Note: every value here is a machine-learned estimate of the named method's result; none was calculated or measured. Some random noise has been added.

The predicted pairing energy (positive = bound) for neutral defects for a vacancy of O next to Re on Zn's site in wurtzite ZnO (P63mc), using ML-predicted HSE06, is 0.8 eV.
Based on ML-predicted HSE06, the binding energy (neutral pair from neutral constituents, positive means attraction) for a vacancy of In next to Mn on In's site in bixbyite In2O3 (Ia-3) is estimated at about 1.8 eV.
Method: ML-predicted HSE06; property: binding energy (positive if they attract) (between neutral defects); structure: Na_B-Mn_B in zinc-blende BAs; value: 0.6 eV.
Going by ML-predicted r2SCAN, the bulk-to-interface segregation energy for an interstitial Co atom at the interface that Ge(001) forms with VRh (relaxed from COD 1523175) (remark: an idealized interface) should be -1.45 eV.
Note on As on Y's site next to interstitial B in cubic Y2O3 (Ia-3): pair binding energy (isolated defects minus complex) for neutral defects with ML-predicted HSE06 is 3.5 eV.
Our ML-predicted r2SCAN estimate of the bulk-to-interface transfer energy (dopant energy at the best interface site minus that in the semiconductor) for the Li_i defect at the interface of SiGe(110) with an overlayer of Ru (hcp) (remark: an idealized interface) is -1.1 eV.
The ML-predicted r2SCAN number for the relaxed separation energy per unit area of a layer of TiN(001) on a substrate of CaF2(110) with 9.6 S atoms per square nanometre sandwiched between them (remark: not checked against measurements) is 0.2 J/m^2.
Here the E<sub>b</sub> for neutral pair from neutral constituents (positive means attraction) for Ni on Si's site next to interstitial C in diamond cubic Si (Fd-3m) is given by ML-predicted HSE06 as 2.22 eV.
When the complex formed by a sulfur self-interstitial and the nitrogen interstitial in zincblende ZnS (F4̄3m) is treated with ML-predicted HSE06, the binding energy of the complex for neutral pair from neutral constituents (isolated defects minus complex) is 1.6 eV.
Within ML-predicted r2SCAN, the dopant segregation energy (best interface site relative to the semiconductor interior, negative if the interface is preferred) for Sn occupying one Si site at the Cd (hcp)/Si(110) interface (remark: an idealized interface) comes to -0.3 eV.
If ML-predicted r2SCAN is used for an extra Nb atom between lattice sites at the interface that SiGe(001) forms with Mo (remark: an idealized interface), the resulting segregation energy per atom (most stable interface position minus a position inside the semiconductor) is -3.2 eV.
For the relaxed work of separation for an overlayer of Ta(110) on baddeleyite-type HfO2(001) with 5.1 atoms of S per square nanometre at the buried interface (remark: not checked against measurements), the ML-predicted r2SCAN value is 0.7 J/m^2.
The ML-predicted r2SCAN result for the solute segregation energy (energy with the dopant at its preferred interface site less that with it in the semiconductor) of one Pt atom in an interstitial position at the junction of amorphous La0.8Si0.2O1.6 and Si(001) (remark: an idealized interface; a learned potential made the glass) is -0.86 eV.
If you need the interfacial work of separation for Sn(100) in contact with Mo-terminated SrMoO3(001) across an interface containing 1.3e15 F atoms per square centimetre (remark: not checked against measurements), ML-predicted r2SCAN gives 0.8 J/m^2.
Note that the ML-predicted HSE06 complex binding energy for neutral pair from neutral constituents (positive = bound) for Cu substituting for Zn paired with a Na interstitial defect in ZnTe (zinc telluride) is 2.41 eV.
